Source of all values: a machine-learned model estimating the named method's output, not calculations or measurements. Some random noise has been added.

With the estimated r2SCAN+rVV10 functional, the interfacial work of separation (both surfaces relaxed, impurity retained by the one that binds it more strongly) for SnO2(110) covered first with 4.7e14 F atoms per square centimetre and then with Pt(111) (remark: this method failed a lab check: a work of adhesion's change between two substrates) works out to 2.32 J m-2.
What does estimated r2SCAN give for the relaxed adhesion energy (work per area to split the interface, minimized over which surface keeps the impurity) of B-terminated W2B(001) covered first with O at 3.2 atoms per nm² and then with Zn(0001) (remark: not checked against measurements)? 1.2 J m-2.
Density functional theory with estimated r2SCAN+rVV10 puts the work of separation (relaxed separated slabs minus the joined interface, per unit area, with the impurity on its preferred side) for Re(0001) on WO3(010) with 5.4 H atoms per square nanometre between them (remark: this method failed a lab check: a work of adhesion's change between two substrates) at 0.89 J m-2.
Estimated r2SCAN+rVV10 relaxed film-substrate work of separation for the Al(001)/corundum-structured Al2O3(0001) boundary decorated with 8.2 atoms of S per square nanometre (remark: this method failed a lab check: a work of adhesion's change between two substrates): 0.92 J m-2.
The interfacial work of separation that estimated r2SCAN assigns to a layer of RuAl(110) on a substrate of YOF(0001) with 3.0e14 B atoms per square centimetre sandwiched between them (remark: not checked against measurements) is about 0.51 J m-2.
Within estimated r2SCAN, the relaxed adhesion energy (work per area to split the interface, minimized over which surface keeps the impurity) for the Ir(111)/KCl(001) boundary decorated with 5.1e14 atoms/cm² of Si (remark: not checked against measurements) comes to about 0.0 J m-2.
The value we adopt for the estimated r2SCAN+rVV10 relaxed separation energy per unit area of the Ir(001)/Li2SiO3(100) boundary decorated with N at a coverage of 0.45 ML (remark: this method failed a lab check: a work of adhesion's change between two substrates) is 0.81 J m-2.
Estimated r2SCAN relaxed adhesion energy (work per area to split the interface, minimized over which surface keeps the impurity) for the Sb(0001)/RuB2(110) stack with B impurities at 5.3e14 cm⁻² between the layers (remark: not checked against measurements): 0.74 J m-2.
For the Cd(0001)/Ti2N(110) stack with 0.43 ML of Cl between the layers (remark: this method has passed no lab check, and failed one on pairs that react), we find the estimated r2SCAN+rVV10 work of separation after relaxation to be 1.0 J m-2.
This section concerns the Cu(001)/RuB2(110) junction incorporating Cl at an areal density of 10.2 nm^-2 (remark: not checked against measurements), whose work of adhesion (energy per area to part the interface into relaxed surfaces, leaving the impurity where the energy is lower) in estimated r2SCAN is 0.5 J m-2.
In the estimated r2SCAN description of the Re(0001)/WO3(010) interface with Si at an areal density of 9.0 nm^-2 (remark: not checked against measurements), the work of separation (relaxed separated slabs minus the joined interface, per unit area, with the impurity on its preferred side) is about 1.1 J m-2.
If estimated r2SCAN is used for Pb(111) on V-terminated V2AlC(0001) with 2.1 atoms of Zr per square nanometre between them (remark: not checked against measurements), the resulting interfacial work of separation is 2.53 J m-2.
In this work, the work of separation (relaxed separated slabs minus the joined interface, per unit area, with the impurity on its preferred side) for K(110) on TiAl-terminated Ti3AlC(001) with 5.1 atoms/nm² of Ti between them (remark: not checked against measurements) at the estimated r2SCAN level is 0.7 J m-2.
The estimated r2SCAN value of the relaxed work of separation (cost per unit area of detaching the film, with the impurity on the more favourable face) for Cd(0001)/RhSi(001) with an amount of F equivalent to 2/3 ML between film and substrate (remark: not checked against measurements) is 0.49 J m-2.
